Learned estimates of DFT results for real and hypothetical materials (not first-principles results).

tetragonal GeNb₅Ni₄ [P4/mmm] by ML-DFT-r2SCAN -> volume 14.6 Å^3/atom
orthorhombic IrLa₁₄Zn [Amm2] by ML-DFT-r2SCAN -> volume 35.2 Å^3/atom
hexagonal KCu₃GaSbO₆ [P6₃22] by ML-DFT-r2SCAN -> volume 13.2 Å^3/atom
triclinic Cs₂NiPt₂₉S₄ [P1] by ML-DFT-r2SCAN -> volume 18.8 Å^3/atom
cubic Al₃ZnSnN₅ [P2₁3] by ML-r2SCAN+rVV10 -> volume 11.6 Å^3/atom
orthorhombic CeGe₃Te₄Pb₄Se₄ [Fmm2] by ML-vdW-DF3-opt2 -> volume 28.8 Å^3/atom
tetragonal CsAuC₂ [P4/mmm] by ML-DFT-r2SCAN -> volume 29.0 Å^3/atom
tetragonal Fe₂Pd₃Au [P4/mmm] by ML-DFT-r2SCAN -> volume 14.5 Å^3/atom
tetragonal Sr₂MgCu₃Sb₄ [P-4m2] by ML-r2SCAN+rVV10 -> volume 23.5 Å^3/atom
orthorhombic Gd₂NbCo₂ [Cmmm] by ML-DFT-r2SCAN -> volume 20.1 Å^3/atom
orthorhombic FrHTiO₃ [Cmcm] by ML-DFT-r2SCAN -> volume 16.3 Å^3/atom
monoclinic InGeSi [C2/m] by ML-DFT-r2SCAN -> volume 24.0 Å^3/atom
monoclinic Ba₂LuNbO₆ [P2₁/m] by ML-r2SCAN+U -> volume 14.9 Å^3/atom
rhombohedral Sc₆NiIr [R3] by ML-DFT-r2SCAN -> volume 20.9 Å^3/atom
monoclinic Ca₈Sr₈OSe₈S₇ [Cm] by ML-HSEsol -> volume 25.6 Å^3/atom
cubic MoIr₅O₈ [F-43m] by ML-r2SCANh -> volume 11.9 Å^3/atom